# Values estimated by a neural network for known or invented materials (not first-principles results)

ML-r²SCAN run on a-Ta-Mg-Al-O (cation ratio Ta:Mg:Al = 51:37:12) (remark: a learned potential made the glass) finished: static dielectric constant = 14.7
ML-r²SCAN run on amorphous germanium-tellurium-sulfur (41 at.% Ge, 30 at.% Te and 29 at.% S) (remark: a learned potential made the glass) finished: static dielectric constant = 18.0
ML-r²SCAN run on amorphous K32Sn47Te21 (remark: a learned potential made the glass) finished: static dielectric constant = 22.6
ML-r²SCAN run on a-(Ti0.71Hf0.29)O2 (remark: a learned potential made the glass) finished: static dielectric constant = 26.8
ML-r²SCAN run on a-La19.8Si19.1O47.7N13.4 (remark: a learned potential made the glass) finished: static dielectric constant = 16.6
ML-r²SCAN run on amorphous Zr52Ca48 oxide (remark: a learned potential made the glass) finished: static dielectric constant = 18.2
ML-r²SCAN run on amorphous Hf48Zr43Al9 oxide (remark: a learned potential made the glass) finished: static dielectric constant = 20.4
ML-r²SCAN run on a-Ge-Ti-Ta-O (cation ratio Ge:Ti:Ta = 55:38:7) (remark: a learned potential made the glass) finished: static dielectric constant = 11.0
ML-r²SCAN run on amorphous Si69Ta31 oxide (remark: a learned potential made the glass) finished: static dielectric constant = 6.53
ML-r²SCAN run on a-Si-Ga-Al-O (cation ratio Si:Ga:Al = 65:23:12) (remark: a learned potential made the glass) finished: static dielectric constant = 5.20
ML-r²SCAN run on amorphous Ta58Ga36Bi6 oxide (remark: a learned potential made the glass) finished: static dielectric constant = 15.1
ML-r²SCAN run on a-SiC1.326 (2.608 g/cc) (remark: a learned potential made the glass) finished: static dielectric constant = 12.3
ML-r²SCAN run on a-Hf-B-O (cation ratio Hf:B = 51:49) (remark: a learned potential made the glass) finished: static dielectric constant = 11.2
ML-r²SCAN run on amorphous Hf55Si35Al10 oxynitride with 43% N (remark: a learned potential made the glass) finished: static dielectric constant = 15.4
ML-r²SCAN run on a-Zr24.7Hf5.8Si3.3Al2.5O48.4N15.3 (remark: a learned potential made the glass) finished: static dielectric constant = 22.9
ML-r²SCAN run on a-Si22.9Al11.4Sr6.5O38.4N20.7 (remark: a learned potential made the glass) finished: static dielectric constant = 8.3
ML-r²SCAN run on a-Ba34.5Nb14.1O14.9N36.5 (remark: a learned potential made the glass) finished: static dielectric constant = 16.4
ML-r²SCAN run on a-(Hf0.78Ti0.22)O2 (remark: a learned potential made the glass) finished: static dielectric constant = 21.0
ML-r²SCAN run on a-Si23.3La11.7B4Al1.2O35.3N24.5 (remark: a learned potential made the glass) finished: static dielectric constant = 12.4
ML-r²SCAN run on a-Si35.2B1.1O47.2N16.6 (remark: a learned potential made the glass) finished: static dielectric constant = 4.82
ML-r²SCAN run on a-In-Sn-Ta-O (cation ratio In:Sn:Ta = 65:30:5) (remark: a learned potential made the glass) finished: static dielectric constant = 16.3
ML-r²SCAN run on amorphous Si38Li33Zr29 oxynitride with 19% N (remark: a learned potential made the glass) finished: static dielectric constant = 11.5
ML-r²SCAN run on a-Ta-Ti-Hf-O (cation ratio Ta:Ti:Hf = 56:23:21) (remark: a learned potential made the glass) finished: static dielectric constant = 20.2
ML-r²SCAN run on amorphous barium-germanium-phosphorus-selenium (15 at.% Ba, 50 at.% Ge, 9 at.% P and 26 at.% Se) (remark: a learned potential made the glass) finished: static dielectric constant = 22.0